The (100) surface of LuTe8IrPd4 (C2/m) was studied in ML-RPBE, where its energy of adsorption of CO (GGA-RPBE) equals -0.59 eV.
SrSi (Pnma) was studied in ML-r2SCAN+rVV10, where its estimated band-gap energy equals 0.00 eV.
Within ML-HSE06, Cd1 Mg1 P2 Sr1 (C2/m) is found to have an estimated band-gap energy of 1.85 eV.
a film of R3̄ La₄Ti₃O₁₂(0001) on Fm3̄m BaO(100) was studied in ML-r2SCAN+rVV10 with HSE06 band edges, where its valence-band offset (La₄Ti₃O₁₂ minus BaO) equals -1.28 eV.
Within an ML model of a learned potential, non-crystalline SiO₂–Al₂O₃–Y₂O₃ (80.2 mol% SiO₂, 15.6 mol% Al₂O₃, 4.2 mol% Y₂O₃) is found to have a ρ_mass of 2.50 g/cm^3.
Within ML-HSE06 + SOC, Si0.46875Ge0.53125/Ge on Si0.5Ge0.5(110) (remark: this method failed a lab check) is found to have a conduction-band offset (Ge minus Si₀.₄₆₈₇₅Ge₀.₅₃₁₂₅) of 0.08 eV.
Fe10Co3Si11 (P3) was studied in ML-r2SCAN, where its ωp equals 1.74 eV.
O25 Se3 Sr3 Te4 Zr2 (Pnma) was studied in ML-HSE06, where its estimated band-gap energy equals 4.71 eV.
Pb3 Te4 Zn1 (R3̄m) was studied in ML-r2SCAN+rVV10, where its E_f equals -0.39 eV per atom.
Within ML-r2SCAN+rVV10 with HSE06 band edges, a film of Fm3̄m Rb₂TeCl₆(110) on P4/nmm TmOI(001) (remark: 4f levels left out) is found to have a valence-band offset (Rb₂TeCl₆ minus TmOI) of -0.38 eV.
Within ML-r2SCAN+rVV10, amorphous Al58Si32Ca10 oxide (remark: a learned potential made the glass) is found to have an elastic modulus of 102 GPa.
The (001) surface plane of Ga2 Mg2 N5 P1 (Cc) (from the bulk band edges) was studied in ML-HSE06, where its ionization potential (IP) equals 5.56 eV.
β-Al₀.₅In₀.₂₅Ga₁.₂₅O₃/β-Al₁.₅In₀.₂₅Ga₀.₂₅O₃, strained to β-AlGaO₃ (001) was studied in an ML model of a dielectric-dependent hybrid + SOC (remark: this method failed a lab check), where its conduction-band offset (β-Al₁.₅In₀.₂₅Ga₀.₂₅O₃ minus β-Al₀.₅In₀.₂₅Ga₁.₂₅O₃) equals 0.72 eV.
Within ML-r2SCAN, CsSr3As2H (Pnma) is found to have an E_f of -1.04 eV per atom.
EuGeF7 (P21) was studied in ML-r2SCAN0, where its static dielectric constant ε0 equals 6.54.
Re1 Ti2 V1 (Fm3̄m) was studied in ML-r2SCAN, where its ωp equals 4.62 eV.